Machine-learning estimates, not calculations

At the ML-estimated HSE06 level, S on Si's site next to interstitial Ni in diamond cubic Si (space group Fd-3m) (remark: shallow levels aren't counted) shows a (+/0) level relative to the valence band maximum of 0.68 eV.
According to ML-estimated HSE06, the Be_i-Sr_La complex in rhombohedral perovskite LaAlO3 has an E_bind (energy cost of separating the pair) for Sr_La (q = -1) + Be_i (q = +2) → (Sr_La-Be_i) (q = +1) of 0.5 eV.
According to ML-predicted HSE06, the Mn_i-K_i complex in monoclinic HfO2 has an E_bind (energy cost of separating the pair) for Fermi level at the host's own trapped hole's level of -1.21 eV.
At the estimated HSE06 level, the Cl_i-V_As complex in AlAs (remark: shallow levels aren't counted) shows a (0/-) level's depth below the conduction band minimum of 0.37 eV.
At the surrogate HSE06 level, the Mg_Zn-La_Zn complex in zinc-blende ZnS shows an E_bind (energy cost of separating the pair) for La_Zn (q = +1) + Mg_Zn (q = 0) → (La_Zn-Mg_Zn) (q = +1) of 0.06 eV.
At the estimated HSE06 level, the Y_Ga-As_N complex in GaN shows an E_bind (energy cost of separating the pair) for n-type limit, E_F = E_c of -0.37 eV.
According to estimated HSE06, the Ge_Zn-As_Ga complex in InGaZnO4 (space group P2/m, no. 10) (ordered alloy) has an E_bind (energy cost of separating the pair) for p-type limit, E_F = E_v of -1.26 eV.
At the estimated HSE06 level, B on W's site next to C on S's site in 2H-WS2 (space group P63/mmc) (remark: shallow levels aren't counted) shows a (0/-) level relative to the valence band maximum of 0.46 eV.